Learned estimates of DFT results (not simulated directly):

crystal; symmetry; system; theory; electron work function [eV]
(10-10) Ca2Dy3Ta20Pd6Au9 surface; P-31c; -; ML-r2SCAN+D4; 3.9
(11-20) RuReGe2 surface; P-6m2; -; ML-r2SCAN; 4.7
(010) LaNiSb2 surface; Cmcm; -; ML-r2SCAN; 4.6
ScAl2Si; I4/mmm; (001) surface; ML-r2SCAN; 4.1